Surrogate-model predictions

formula, symmetry, case, method, result
β-Si3N4, P63/m, silver atom occupying a silicon site paired with bromine replacing a nitrogen atom, estimated HSE06, pair binding energy (Ag_Si(0) + Br_N(+2) → Ag_Si–Br_N(+2)) 1.6 eV
cubic diamond (C), -, Te atom occupying a C site beside As in place of one C atom, ML-HSE06, binding energy (positive if they attract) (Fermi level at the valence band's top) -3.84 eV